Estimates, from a fitted model

# ML-estimated refractive index n; ML-estimated θ_D [K]
Na3PbCl3Br2 = 1.77 184
KNbB2O6 = 1.78 418